Compound & Symmetry & Theory & Root-mean-square Fermi velocity [×10⁵ m/s] \\
\hline
As2BiS3Y6 & C2/m & ML-r²SCAN & 6.02 \\
La12S3Te15Tl2 & Cm & ML-r2SCAN+rVV10 & 2.97 \\